Estimated by a model fitted to DFT

Within estimated HSE06, a missing Be atom beside a Na atom occupying a Be site in wurtzite BeO (P63mc) (remark: shallow levels aren't counted) is found to have a -2/-3 level relative to the VBM of 3.67 eV.
Interstitial K next to interstitial vanadium (V, which isn't a vacancy) in zinc-blende GaAs (F-43m) was studied in ML-estimated HSE06 (remark: shallow levels aren't counted), where its transition level ε(+3/+2) measured from the VBM equals 0.08 eV.
Within ML-estimated HSE06, an interstitial K atom in the first coordination shell of N at a site normally held by O in β-Ga2O3 (remark: shallow levels aren't counted) is found to have a position of the +1/0 level above the VBM of 1.93 eV.
Within estimated hybrid DFT (HSE06), a complex of phosphorus incorporated on the gallium sublattice and a vanadium interstitial defect in gallium nitride (remark: shallow levels aren't counted) is found to have an E(2+/+) - E<sub>VBM</sub> of 2.2 eV.
Within ML-HSE06, Ge replacing a Si atom next to Nb substituting for Si in α-quartz SiO2 (remark: shallow levels aren't counted) is found to have a ε(-1/-2) above the valence band maximum of 7.68 eV.
A complex of Al at a Zr site and an In_Zr substitution in monoclinic ZrO2 (P21/c) was studied in ML-HSE06 (remark: shallow levels aren't counted), where its location of ε(+1/0) above the valence band edge equals 0.47 eV.
A nearest-neighbor pair of an O interstitial and an extra, interstitial Cr atom in monoclinic HfO2 (P21/c) was studied in estimated HSE06 (remark: shallow levels aren't counted), where its ε(-2/-3) referenced to the valence band edge equals 5.31 eV.
Interstitial F next to interstitial O in orthorhombic Si2N2O was studied in surrogate HSE06 (remark: shallow levels aren't counted), where its transition level for +1/0 relative to the VBM equals 0.32 eV.
Within ML-HSE06, substitutional Ba on the Ge sublattice next to F at an O site in rutile GeO2 (P42/mnm) (remark: shallow levels aren't counted) is found to have a E(+1/0) − E_VBM of 1.05 eV.
Within ML-estimated HSE06, the Na_Si-Li_i complex in β-Si3N4 (remark: shallow levels aren't counted) is found to have a transition level for +1/0 relative to the VBM of 0.41 eV.
Substitutional Zr on the Ca site and the W-on-Ca substitution on neighbouring sites in fluorite CaF2 was studied in ML-predicted HSE06 (remark: shallow levels aren't counted), where its +1/0 thermodynamic level (from VBM) equals 7.4 eV.
The first-neighbour pair formed by a single O atom replacing Si and Cr at an interstitial site in diamond cubic Si (Fd-3m) was studied in estimated HSE06 (remark: shallow levels aren't counted), where its transition level above valence band (+1/0) equals 0.33 eV.